These calculated values have been blurred a little, so none is exact

{"compound": "3C-silicon carbide", "system": "vacancy–B complex (v_Si–B_Si)", "method": "approximate DFT-HSE06", "remark": "B_Si–v_Si can rearrange into a lower defect", "(2-/-) thermodynamic transition level above the valence band edge [eV]": 2.05}
{"compound": "monoclinic HfO2", "space_group": "P21/c", "system": "Sn on Hf's site next to interstitial O", "method": "approximate DFT-HSE06", "remark": "the host may rearrange around Sn_Hf–O_i(-4)", "(4-/2-) thermodynamic transition level above the valence band edge [eV]": 4.35}
{"compound": "β-Ga2O3", "space_group": "C2/m", "system": "Ti on Ga's site next to a vacancy of O", "method": "approximate DFT-HSE06", "(+/3+) thermodynamic transition level above the valence band edge [eV]": 2.83}